Machine-learning estimates for real and hypothetical materials (not simulated directly):

ML-HSE06 predicts that a (0 0 1) slab of distrontium germanide (space group Pnma, No. 62) (from the bulk band edges) has an ionization potential of 2.52 eV.
ML-HSE06 gives a (1 0 1) slab of BaSrSbF (space group P4/nmm, No. 129) (from the bulk band edges) an ionization potential of 3.13 eV.
ML-r2SCAN gives a (0 1 1) slab of samarium vanadate (space group P2$_1$/c, No. 14) (from the bulk band edges) (remark: 4f levels left out) an ionization potential of 7.85 eV.
ML-r2SCAN gives a (0 1 0) slab of La$_4$NTe$_3$Cl$_3$ (space group Cmc2$_1$, No. 36) (from the bulk band edges) an ionization potential of 5.46 eV.
ML-HSE06 gives a (11$\bar{2}$0) slab of calcium carbonate (space group R$\bar{3}$c, No. 167) (from the bulk band edges) an ionization potential of 7.52 eV.
ML-r²SCAN+U gives a (2 0 1) slab of Na$_3$Sr$_2$SbO$_6$ (space group C2/m, No. 12) (from the bulk band edges) an ionization potential of 4.16 eV.
ML-r2SCAN gives the (10-10) surface of Ba3ZnSb2O9 (space group P63/mmc) (from the bulk band edges) an ionization potential of 5.02 eV.
ML-r2SCAN gives a (2 1 0) slab of BiCoS (space group P2$_1$3, No. 198) (from the bulk band edges) an ionization potential of 4.75 eV.
ML-r²SCAN+rVV10 predicts that a (0 1 1) slab of Te$_2$H$_4$Se$_6$P$_2$Sn$_2$ (space group P$\bar{1}$, No. 2) (from the bulk band edges) has an ionization potential of 5.35 eV.
ML-HSE06 predicts that the (112) surface of MgTiO3 (space group Ibca) (from the bulk band edges) has an ionization potential of 8.06 eV.
ML-HSE06 predicts that the (10-1) surface of BaSr5O6 (space group C2/m) (from the bulk band edges) has an ionization potential of 4.42 eV.
ML-r2SCAN gives the (111) surface of InSc3O6 (space group Ia-3) (from the bulk band edges) an ionization potential of 6.73 eV.
ML-r²SCAN+rVV10 gives a (0 1 0) slab of CsGdBeTe$_3$ (space group Cmcm, No. 63) (from the bulk band edges) an ionization potential of 2.83 eV.
ML-r²SCAN+U gives a (0 0 1) slab of FeCr$_2$O$_2$(NO$_4$)$_2$ (space group Imm2, No. 44) (from the bulk band edges) an ionization potential of 7.08 eV.
ML-r2SCAN gives a (1 0 2) slab of CdHgZn$_2$S$_4$ (space group I$\bar{4}$2m, No. 121) (from the bulk band edges) an ionization potential of 6.14 eV.
ML-HSE06 predicts that a (2 2 1) slab of Cs$_4$GeSe$_4$ (space group P$\bar{4}$3n, No. 218) (from the bulk band edges) has an ionization potential of 4.13 eV.